Approximate values: calculated results with some random noise added.

For Se substituting for Si in the amorphous Ti₀.₅₀(Si,Ge)0.50 contact film on Si₀.₅Ge₀.₅ (site 19 with 7 Ti, 1 Ge and 1 Si neighbors, wide sample 2), the ΔΦBn at the approximate HSE06 + SOC level of theory is -0.15 eV.
Property: ΔΦBn; system: the In dopant occupying Si site 4 in plane 2 of an amorphous Ti₀.₅₀Si₀.₅₀ contact to Si (1 Ti and 4 Si nearest neighbors, sample 19); approximate r2SCAN (Ansatz, unrelaxed) value: 0.33 eV.
We consider substitutional Se on Si site 1 (6 Ti and 2 Si neighbors) in the film of the amorphous Ti₀.₅₀Si₀.₅₀/Si contact (sample 11), for which the approximate r2SCAN (VASP, relaxed) ΔΦBn is about 0.0 eV.
Turning to substitutional As at the Ge site with 5 Ti and 2 Si neighbours (site 6) in the amorphous layer of the a-Ti₀.₅₀(Si,Ge)0.50/Si₀.₅Ge₀.₅ contact (sample 6), the approximate r2SCAN (VASP, unrelaxed, k points: 4) ΔΦBn amounts to about -0.06 eV.
We consider the selenium dopant replacing silicon at site 1 of atomic plane 3 (coordinated by 4 Si) at the interface between silicon and amorphous Ti₀.₅₀Si₀.₅₀, wide sample 1, for which the approximate r2SCAN (VASP, relaxed) ΔΦBn is -0.25 eV.
In approximate r2SCAN (VASP, unrelaxed, k points: 4), the ΔΦBn associated with a-Ti₀.₅₀Ge₀.₅₀/Ge contact sample 1 with interstitial As in the film (site 1, neighbors: 3 Ti, 5 Ge) is about 0.1 eV.
Within the approximate HSE06 + SOC approximation, the ΔΦBn for the gallium impurity occupying silicon site 1 in plane 3, surrounded by 4 Si, at an amorphous Ti₀.₅₀Si₀.₅₀ contact on silicon (sample 11) takes the value 0.36 eV.
Method: approximate r2SCAN (VASP, relaxed, force limit: 0.01); property: ΔΦBn; structure: the Se dopant occupying Si site 2 in plane 2 of an amorphous Ti₀.₅₀Si₀.₅₀ contact to Si (2 Ti and 3 Si nearest neighbors, sample 14); value: 0.23 eV.
Density functional theory with approximate HSE06 + SOC puts the ΔΦBn for As substituting for Si in the film (site 1, 2 Ti and 4 Si neighbors) of the amorphous Ti₀.₅₀Si₀.₅₀/Si contact (wide sample 4) at about 0.1 eV.
[approximate r2SCAN (Ansatz, unrelaxed)] The ΔΦBn for B replacing Ge in atomic layer 1 at an amorphous Ti₀.₅₀(Si,Ge)0.50 contact to Si₀.₅Ge₀.₅ (wide sample 9, site 5, coordinated by 4 Ti and 2 Ge) is about -0.05 eV.
If you need the ΔΦBn for As for Si in plane 4 (site 4, with 4 Si as neighbours) at a contact of amorphous Ti0.50Si0.50 on Si, sample 9, approximate HSE06 + SOC gives -0.42 eV.
Estimated ΔΦBn for substitutional B on Si site 8 (7 Ti and 1 Si neighbors) in the film of the amorphous Ti₀.₅₀Si₀.₅₀/Si contact (sample 1) (approximate HSE06 + SOC): 0.3 eV.
